Estimates from a network trained on simulations.

Calculations on YPd5Si2 in Immm with ML-DFT (r2SCAN) (remark: probably metallic, and in good metals electrons carry most of the heat) yield a κ<sub>L</sub>,min of 0.89 W/mK.